# Properties predicted by machine learning

With ML-r²SCAN+U+rVV10, we obtain for Bi$_3$KGe$_6$O$_{17}$ in Cc an estimated minimum vertical gap between the valence and conduction bands of 3.98 eV.